Estimated by a model fitted to DFT

We ran estimated HSE06 on a nearest-neighbor pair of interstitial N and interstitial Cr in 2H-WSe2 [P63/mmc] (remark: shallow levels aren't counted) and found that its ε(+1/0) measured down from the conduction band edge is 0.2 eV.

We ran estimated HSE06 on the F_O substitutional defect paired with Li occupying one Hf site at nearest-neighbour distance in HfO2 [Pca21] (remark: shallow levels aren't counted) and found that its -2/-4 transition level relative to the CBM (downward) is 0.12 eV.

We ran ML-HSE06 on substitutional Hf on the Zr site paired with one O atom in place of a host Zr atom at nearest-neighbour distance in monoclinic ZrO2 (remark: shallow levels aren't counted) and found that its E_C − ε(0/-1) is 1.98 eV.

We ran surrogate HSE06 on a complex of bromine on the oxygen site and substitutional scandium on the magnesium sublattice in MgO [Fm-3m] (remark: shallow levels aren't counted) and found that its E_C − ε(+2/+1) is 1.04 eV.